Machine-learning estimates, not calculations

triclinic HfZrO4 (001) [baddeleyite (001)] covered by TaP (103) by ML-estimated r2SCAN+rVV10 (remark: this method failed a lab check: work of separation) → work per unit area to separate the interface into two free surfaces 1.13 J m⁻²
TiC (100) covered by BaAg2 (011) by ML-estimated r2SCAN+rVV10 → work per unit area to separate the interface into two free surfaces 1.3 J m⁻²
trigonal La2O3 (0001) covered by MnIr (101) by ML-estimated r2SCAN+rVV10 (remark: this method failed a lab check: work of separation) → work per unit area to separate the interface into two free surfaces 1.46 J m⁻²
P63/mmc Tm(0001) on I4/mcm CoSn2(100) by ML-estimated r2SCAN+rVV10 → work per unit area to separate the interface into two free surfaces 2.92 J m⁻²